Machine-learning estimates, not calculations

monoclinic ZrO2 (P21/c), complex of the C_i defect and interstitial H at nearest-neighbour separation by estimated HSE06 -> binding energy (positive if they attract) (C_i(+4) + H_i(+1) → C_i–H_i(+5)) -0.32 eV
β-Ga2O3, Si on O's site next to interstitial Cl by estimated HSE06 -> binding energy with pair and constituents neutral 1.01 eV
alpha-Al2O3 (R-3c), complex of N occupying one O site and Ga substituting for Al at nearest-neighbour separation by estimated HSE06 -> binding energy (positive if they attract) (Ga_Al(-2) + N_O(-1) → Ga_Al–N_O(-3)) -0.87 eV
monoclinic HfO2, nearest-neighbour configuration of Cd at a site normally held by Hf and the Ca-on-Hf substitution by estimated HSE06 -> binding energy with pair and constituents neutral 0.89 eV
diamond cubic Si (Fd-3m), Au_Si-Au_Si pair by surrogate HSE06 -> binding energy at E_F = the conduction band's bottom 1.27 eV
4H-SiC, nearest-neighbour pair of substitutional Pt on the Si site and one Co atom in an interstitial position by surrogate HSE06 -> binding energy (attraction positive) for Pt_Si(-2) + Co_i(0) → Pt_Si–Co_i(-2) 1.75 eV
bixbyite In2O3, complex of P in place of one In atom and a Se_O substitution by ML-HSE06 (remark: shallow levels aren't counted) -> transition level above valence band (+2/0) 2.38 eV
diamond-cubic Ge, Fe on the Ge sublattice next to substitutional Li on the Ge site by ML-estimated HSE06 -> Fermi-level-dependent binding energy at the conduction band's bottom 0.24 eV
wurtzite GaN (P63mc), Ti_Ga-Zn_Ga complex by ML-HSE06 -> neutral binding energy 3.14 eV
rutile GeO2, N_O-Mn_i pair by ML-HSE06 -> binding energy at E_F = the valence band's top -0.96 eV
zinc-blende GaP, Al_Ga-Y_Ga complex by ML-HSE06 -> binding energy in the neutral charge state 0.03 eV